At the ML model of a dielectric-dependent hybrid + SOC level, the LaInO3/SrxPb1−xHfO3 (x = 0.5) heterojunction on LaScO3(001) (remark: this method failed a lab check) shows an E_v(LaInO3) - E_v(Sr0.5Pb0.5HfO3) of -0.5 eV.
According to an ML model of a dielectric-dependent hybrid + SOC, the NaTaO3/CaxPb1−xSnO3 (x = 0.5) heterojunction on SrTiO3(001) (remark: this method failed a lab check) has an E_v(NaTaO3) - E_v(Ca0.5Pb0.5SnO3) of -1.2 eV.
According to an ML model of a dielectric-dependent hybrid + SOC, the La0.5Bi0.5Al0.75Sc0.25O3/La0.5Bi0.5In0.5Y0.5O3 heterojunction on NdGaO3(001) (remark: this method failed a lab check) has an E_v(La0.5Bi0.5Al0.75Sc0.25O3) - E_v(La0.5Bi0.5In0.5Y0.5O3) of -0.6 eV.
At the ML model of a dielectric-dependent hybrid + SOC level, the CaZrO3/CaTiO3 heterojunction on Sr0.5Pb0.5SnO3(001) (remark: this method failed a lab check) shows an E_v(CaZrO3) - E_v(CaTiO3) of -0.7 eV.
According to an ML model of a dielectric-dependent hybrid + SOC, Sr0.5Pb0.5TiO3/SrTiO3 on Ba0.5Pb0.5Zr0.5Ti0.5O3(001) (remark: this method failed a lab check) has an E_v(Sr0.5Pb0.5TiO3) - E_v(SrTiO3) of 0.5 eV.
According to an ML model of a dielectric-dependent hybrid + SOC, the NaSbO3/LaxY1−xScO3 (x = 0.5) heterojunction on NdScO3(001) (remark: this method failed a lab check) has an E_v(NaSbO3) - E_v(La0.5Y0.5ScO3) of -0.6 eV.
At the ML model of a dielectric-dependent hybrid + SOC level, the LaAlxSc1−xO3 (x = 0.5)/LaAlO3 heterojunction on SrTiO3(001) (remark: this method failed a lab check) shows an E_v(LaAl0.5Sc0.5O3) - E_v(LaAlO3) of -0.1 eV.
According to an ML model of a dielectric-dependent hybrid + SOC, SrSn0.5Ti0.5O3/KNbO3 on K0.5Ag0.5NbO3(001) (remark: this method failed a lab check) has an E_v(SrSn0.5Ti0.5O3) - E_v(KNbO3) of -0.3 eV.
At the ML model of a dielectric-dependent hybrid + SOC level, the KTaO3/LaxY1−xLuO3 (x = 0.5) heterojunction on NaTaO3(001) (remark: this method failed a lab check) shows an E_v(KTaO3) - E_v(La0.5Y0.5LuO3) of -0.8 eV.
According to an ML model of a dielectric-dependent hybrid + SOC, the PbZrxHf1−xO3 (x = 0.75)/PbZrxHf1−xO3 (x = 0.5) heterojunction on BaZrO3(001) (remark: this method failed a lab check) has an E_v(PbZr0.75Hf0.25O3) - E_v(PbZr0.5Hf0.5O3) of 0.0 eV.
According to an ML model of a dielectric-dependent hybrid + SOC, LaGaO3/Sr0.5Pb0.5Sn0.5Ge0.5O3 on LaScO3(001) (remark: this method failed a lab check) has an E_v(LaGaO3) - E_v(Sr0.5Pb0.5Sn0.5Ge0.5O3) of -0.4 eV.
According to an ML model of a dielectric-dependent hybrid + SOC, β-Al0.25Ga1.75O3/β-Al0.5In0.5GaO3 on β-Al0.5Ga1.5O3(−201) (remark: this method failed a lab check) has an E_v(β-Al0.25Ga1.75O3) - E_v(β-Al0.5In0.5GaO3) of -0.5 eV.